Ag6Zn2Ge (Imm2)
functional: ML-r2SCAN
heat of formation: 0.06 eV per atom

KAg3Nb4O12 (R3)
functional: ML-r2SCAN
heat of formation: -2.25 eV per atom

In2ReTeCl2O6 (P213)
functional: ML-r²SCAN+rVV10
heat of formation: -1.49 eV per atom

Ca7MnGa12 (P42/nbc)
functional: ML-r2SCAN
heat of formation: -0.47 eV per atom